{"compound": "Ni3Si2", "space_group": "Cmcm, No. 63", "system": "(110) slab", "method": "an ML model of the study of adsorption in HSE06 (starting from r2SCAN's structures)", "adsorption energy E_ads of CO calculated with the HSE06 hybrid functional [eV]": -1.38}